Surrogate-model predictions

{"compound": "rhombohedral Ni3Se2 (10-11) on a W (110) (Im-3m) substrate", "method": "surrogate r²SCAN+rVV10", "ideal work of separation [J m⁻²]": 2.8}
{"compound": "cubic ScRh3 (111) on an orthorhombic ScGe (010) substrate", "method": "surrogate r²SCAN+rVV10", "ideal work of separation [J m⁻²]": 3.1}
{"compound": "cubic Ir (111) on a cubic LaPd3 (100) substrate", "method": "surrogate r²SCAN+rVV10", "ideal work of separation [J m⁻²]": 3.6}
{"compound": "P4mm BaTiO3(100) on Pmn21 Te2SO7(010)", "method": "surrogate r²SCAN+rVV10", "ideal work of separation [J m⁻²]": 0.3}
{"compound": "tetragonal CoPt (101) on a monoclinic InTaO4 (010) substrate", "method": "surrogate r²SCAN+rVV10", "remark": "this method failed a lab check: work of separation", "ideal work of separation [J m⁻²]": 1.4}
{"compound": "Pnnm FeAs2(001) on Fm-3m SnF3(111)", "method": "surrogate r²SCAN+rVV10", "ideal work of separation [J m⁻²]": 0.8}
{"compound": "Pmmn RuB2(100) on P-3m1 Mg3Sb2(0001)", "method": "surrogate r²SCAN+rVV10", "remark": "this method failed a lab check: work of separation", "ideal work of separation [J m⁻²]": 1.9}
{"compound": "P4/nmm HfSiS(001) on Fm-3m PbF2(110)", "method": "surrogate r²SCAN+rVV10", "remark": "this method failed a lab check: work of separation", "ideal work of separation [J m⁻²]": 0.4}
{"compound": "P63/mmc Nb2GaC(0001) on Im-3m Li(111)", "method": "surrogate r²SCAN+rVV10", "ideal work of separation [J m⁻²]": 2.1}
{"compound": "cubic Nb (100) on an orthorhombic NbB (010) substrate", "method": "surrogate r²SCAN+rVV10", "ideal work of separation [J m⁻²]": 6.5}
{"compound": "tetragonal La2BiO2 (103) on a hexagonal SrAs (10-10) substrate", "method": "surrogate r²SCAN+rVV10", "remark": "this method failed a lab check: work of separation", "ideal work of separation [J m⁻²]": 1}
{"compound": "cubic PbTe (100) on an orthorhombic AlTaO4 (010) substrate", "method": "surrogate r²SCAN+rVV10", "ideal work of separation [J m⁻²]": 0.8}
{"compound": "tetragonal AlGaAs2 (112) [zincblende (110)] on a cubic CdS (100) substrate", "method": "surrogate r²SCAN+rVV10", "ideal work of separation [J m⁻²]": 0.8}
{"compound": "Cmcm ScSi(010) on P-3m1 CaMg2N2(0001)", "method": "surrogate r²SCAN+rVV10", "remark": "this method failed a lab check: work of separation", "ideal work of separation [J m⁻²]": 1.1}
{"compound": "P4/mmm TiAlN2(001) [rock salt (100)] on P63mc AlN(10-10)", "method": "surrogate r²SCAN+rVV10", "remark": "this method failed a lab check: work of separation", "ideal work of separation [J m⁻²]": 2.8}
{"compound": "tetragonal Bi2MgO6 (110) on a tetragonal SnO2 (110) substrate", "method": "surrogate r²SCAN+rVV10", "ideal work of separation [J m⁻²]": 2.8}
{"compound": "P6222 TaGe2(10-10) on F-43m InSb(100)", "method": "surrogate r²SCAN+rVV10", "remark": "this method failed a lab check: work of separation", "ideal work of separation [J m⁻²]": 1.6}
{"compound": "Hf (0001) on top of pseudobrookite-type Ta3N5 (011)", "method": "surrogate r²SCAN+rVV10", "remark": "this method failed its lab check", "ideal work of separation [J m⁻²]": 3.4}
{"compound": "Pm-3m CoAl(100) on P63/mmc Co(10-11)", "method": "surrogate r²SCAN+rVV10", "ideal work of separation [J m⁻²]": 4.7}
{"compound": "I4/mcm Hf2Ge(112) on Pm-3m TiIr3(111)", "method": "surrogate r²SCAN+rVV10", "ideal work of separation [J m⁻²]": 4.7}
{"compound": "Fm-3m BaF2(111) on P-6m2 GaSe(0001)", "method": "surrogate r²SCAN+rVV10", "ideal work of separation [J m⁻²]": 0.2}
{"compound": "Pm-3m LuMg(111) on I4/mmm TiAl3(001)", "method": "surrogate r²SCAN+rVV10", "ideal work of separation [J m⁻²]": 2.4}
{"compound": "Pm-3m HoTl(100) on P4/nmm LaCuOSe(102)", "method": "surrogate r²SCAN+rVV10", "remark": "this method failed a lab check: work of separation", "ideal work of separation [J m⁻²]": 2}
{"compound": "hexagonal Re (0001) on a hexagonal CdS (0001)A substrate", "method": "surrogate r²SCAN+rVV10", "remark": "this method failed a lab check: work of separation", "ideal work of separation [J m⁻²]": 2}